Estimates for ideal, clean interfaces

estimated r²SCAN+rVV10 run on R-3m RbYS2(10-11) on P-3m1 MgAl2C2(10-11) finished: interface separation energy = 0.6 J/m²
estimated r²SCAN+rVV10 run on Fm-3m Pt(111) on F-43m CuI(111)A (remark: this method failed a lab check: work of separation) finished: interface separation energy = 1.3 J/m²
estimated r²SCAN+rVV10 run on Pb(001)/baddeleyite-structured HfO2(111) (remark: this method failed a lab check: a work of adhesion's change between two substrates) finished: work of interfacial separation per unit area = 0.5 J/m²
estimated r²SCAN+rVV10 run on hexagonal TiB2(10-12)/cubic ScPt3(100) stack finished: interface separation energy = 4.6 J/m²
estimated r²SCAN+rVV10 run on cubic LuMg(111)/cubic SrF2(111) stack (remark: this method failed a lab check: work of separation) finished: interface separation energy = 0.8 J/m²
estimated r²SCAN+rVV10 run on Cmcm InBr(010) on R-3m AgScO2(01-12) finished: interface separation energy = 0.6 J/m²
estimated r²SCAN+rVV10 run on B27-TiB(001)/SnSe(010) (Cmcm) stack (remark: this method failed a lab check: work of separation) finished: interface separation energy = 2.3 J/m²
estimated r²SCAN+rVV10 run on fcc Al(100)/L12 ScRh3(111) stack finished: interface separation energy = 4.2 J/m²
estimated r²SCAN+rVV10 run on hexagonal BaAg5(0001)/orthorhombic LaYO3(110) stack (remark: this method failed a lab check: work of separation) finished: interface separation energy = 1.2 J/m²
estimated r²SCAN+rVV10 run on tetragonal Hf2Ge(211)/hexagonal LaZn5(10-10) stack finished: interface separation energy = 2.8 J/m²
estimated r²SCAN+rVV10 run on orthorhombic SrSn(010)/cubic Nb3Sn(110) stack finished: interface separation energy = 1.6 J/m²
estimated r²SCAN+rVV10 run on cubic YbHg(110)/B2 VTc(111) stack finished: interface separation energy = 2.8 J/m²
estimated r²SCAN+rVV10 run on tetragonal HfH2(101)/MAX-phase Ti2GaN(0001) stack finished: interface separation energy = 3.5 J/m²
estimated r²SCAN+rVV10 run on rhombohedral Y2C(0001)/wurtz-stannite Cu2MgSiS4(010) stack (remark: this method failed a lab check: work of separation) finished: interface separation energy = 1.6 J/m²
estimated r²SCAN+rVV10 run on C2/m Ga4GeO8(20-1) on I4/mmm Ba2PbO4(001) finished: interface separation energy = 0.5 J/m²
estimated r²SCAN+rVV10 run on hexagonal YCu5(11-21)/hexagonal C(0001) stack finished: interface separation energy = 0.8 J/m²